According to ML-r²SCAN with HSE06 band edges, arsenic on the aluminum site in AlAsO₄ (space group P1̄, #2) (remark: further charges may be stable) has a (0/-) CTL above the VBM of 4.81 eV.
At the ML-DFT-HSE06 level, a lithium-for-zinc substitution in ordered ZnSe₀.₂₅S₀.₇₅ (space group R3m, #160) (remark: further charges may be stable) shows a (0/-) CTL above the VBM of 0.10 eV.
At the ML-r²SCAN+rVV10 with HSE06 band edges level, an oxygen-for-phosphorus substitution in ordered InAs₀.₅P₀.₅ (space group I4̄2d, #122) (remark: further charges may be stable) shows a (0/-) CTL above the VBM of 0.99 eV.
At the ML-DFT-HSE06 level, a lithium-for-zinc substitution in ordered Ba₀.₅Sr₀.₅ZnOSe (space group P3m1, #156) (remark: further charges may be stable) shows a (0/-) CTL above the VBM of 0.48 eV.
According to ML-DD-RSH-CAM, a nitrogen-for-selenium substitution in MgSe (space group F4̄3m, #216) (remark: further charges may be stable) has a (0/-) CTL above the VBM of 1.34 eV.
At the ML-DFT-HSE06 level, F on O's site in C8H12Br2O4 (space group P21/c) (remark: further charges may be stable) shows a (0/-) CTL above the VBM of 3.67 eV.
At the ML-DFT-HSE06 level, a tin-for-praseodymium substitution in Pr₂O₃ (space group Pccn, #56) (remark: further charges may be stable; 4f levels left out) shows a (0/-) CTL above the VBM of 2.85 eV.
At the ML-DFT-HSE06 level, a lithium-for-mercury substitution in HgCd₂SeS₂ (space group Cmc2₁, #36) (remark: further charges may be stable) shows a (0/-) CTL above the VBM of 0.05 eV.
At the ML-r²SCAN with HSE06 band edges level, interstitial Ge in MgGeO3 (space group C2/c) (remark: further charges may be stable) shows a (0/-) CTL above the VBM of 4.18 eV.
At the ML-DD-RSH-CAM level, a phosphorus-for-selenium substitution in RbTiSe₂ (space group C2/c, #15) (remark: further charges may be stable) shows a (0/-) CTL above the VBM of 1.79 eV.
At the ML-r²SCAN+rVV10 with HSE06 band edges level, a nitrogen-for-selenium substitution in La₂CuGaSe₅ (space group Cmc2₁, #36) (remark: further charges may be stable) shows a (0/-) CTL above the VBM of 0.56 eV.
According to ML-r²SCAN with HSE06 band edges, N on O's site in Mg2B2O5 (space group P-1) (remark: further charges may be stable) has a (0/-) CTL above the VBM of 2.79 eV.
According to ML-DFT-HSE06, a lithium-for-calcium substitution in CaF₂ (space group Fm3̄m, #225) (remark: further charges may be stable) has a (0/-) CTL above the VBM of 1.16 eV.
At the ML-r²SCAN with HSE06 band edges level, a lithium-for-cadmium substitution in ordered Cd₀.₇₅Zn₀.₂₅Se (space group Pmn2₁, #31) (remark: further charges may be stable) shows a (0/-) CTL above the VBM of 0.10 eV.
According to ML-DFT-HSE06, a gallium-for-phosphorus substitution in Ca₃AlP₃ (space group Pnma, #62) (remark: further charges may be stable) has a (0/-) CTL above the VBM of 0.87 eV.
At the ML-DFT-HSE06 level, F on O's site in MgAl2O4 (space group Cmcm) (remark: further charges may be stable) shows a (0/-) CTL above the VBM of 6.88 eV.